Neural-network predictions

Calculations on an amorphous SiO2/HfO2 gate stack with 50% Lu–50% V oxide dipole layer with ML-r²SCAN (remark: a learned potential made the glass; this method failed a lab check; the HfO2 is largely crystalline) yield a threshold voltage shift ΔV_th of -0.120 V.
With ML-r²SCAN, we obtain for amorphous SiO2/HfO2 with an oxide layer of 50% Ag and 50% Nb, at 3.6×10¹⁴ cations/cm² (remark: a learned potential made the glass; this method failed a lab check; the HfO2 is largely crystalline) a threshold voltage shift ΔV_th of -0.636 V.